Values estimated by a neural network for materials that may not exist

[ML-r2SCAN] ZrAlZnCu6Pd (space group P1): Poisson ratio = 0.344
[ML-r2SCAN] Ti2Rh12P7 (space group P-6): Poisson ratio = 0.362
[ML-r2SCAN] Ag3Cu9La (space group C2/m, no. 12): Poisson ratio = 0.365
[ML-r2SCAN] ZnTi4 (space group I4/mmm, no. 139): Poisson ratio = 0.310
[ML-r2SCAN] PdIn2Ca (space group P4/mmm, no. 123): Poisson ratio = 0.306
[ML-r2SCAN+rVV10] AuLa5S4 (space group C2/m, no. 12): Poisson ratio = 0.305
[ML-r2SCAN] BaSr4ErGe4 (space group P3m1): Poisson ratio = 0.261
[ML-r2SCAN] Hf3Th2Fe4Si3C4 (space group P63/mmc): Poisson ratio = 0.245
[ML-r2SCAN] Pd2Ir3Y4La2 (space group P4/mmm, no. 123): Poisson ratio = 0.374
[ML-r2SCAN] monazite-type VPrO4: Poisson ratio = 0.321
[ML-r2SCAN] Y3NiRhAuZn3 (space group P-6): Poisson ratio = 0.356
[ML-r2SCAN] GeSe2O6 (space group Pa-3, no. 205): Poisson ratio = 0.227
[ML-r2SCAN] NiZn2N2 (space group I4mm, no. 107): Poisson ratio = 0.332
[ML-r2SCAN] Ca4InS6H (space group Cm, no. 8): Poisson ratio = 0.292
[ML-r2SCAN+rVV10] Ag3SbCl8 (space group C222, no. 21): Poisson ratio = 0.346
[ML-r2SCAN] LaSr2Si6 (space group P-1, no. 2): Poisson ratio = 0.241